Values estimated by a neural network for known or invented materials

ML-r2SCAN run on Ir7Pd [No. 225] finished: interband ε2 (5 eV) = 5.13
ML-r2SCAN run on ZrCoRuB2 [No. 119] finished: interband ε2 (5 eV) = 10.2
ML-r2SCAN run on Sc3Co2PtGa3 [No. 189] finished: interband ε2 (5 eV) = 8.46
ML-r2SCAN run on Sc2PtAl4Si2 [No. 139] finished: interband ε2 (5 eV) = 11.0
ML-r2SCAN+rVV10 run on Ti5In2NiSb2 [I4/mmm] finished: interband ε2 (5 eV) = 10.8
ML-r2SCAN run on BaPtN [No. 123] finished: interband ε2 (5 eV) = 4.43
ML-r2SCAN run on SrPtGeSi2 [I4mm] finished: interband ε2 (5 eV) = 7.96
ML-r2SCAN run on NbCoTi [No. 194] finished: interband ε2 (5 eV) = 11.3
ML-r2SCAN run on TiTa2Rh [No. 131] finished: interband ε2 (5 eV) = 10.7
ML-r2SCAN run on Ba6PtZn2 [No. 14] finished: interband ε2 (5 eV) = 2.92
ML-r2SCAN run on La2TaIr3Mn4 [No. 115] finished: interband ε2 (5 eV) = 9.3
ML-r2SCAN run on Ta2NbTi [No. 123] finished: interband ε2 (5 eV) = 16.8
ML-r2SCAN run on Ce6Ta6Fe3Bi6W3C4 [No. 82] finished: interband ε2 (5 eV) = 11.3
ML-r2SCAN run on La4PtAl [No. 11] finished: interband ε2 (5 eV) = 6.39
ML-r2SCAN run on Sc5NiMn2 [Pbam] finished: interband ε2 (5 eV) = 5.96
ML-r2SCAN run on Dy6YAg4Rh6 [No. 162] finished: interband ε2 (5 eV) = 7.30